Task: estimate the ML-HSE06 hybrid DFT result for triclinic Ga15Bi8O36 (P-1).
Answer: predicted band gap 0.3 eV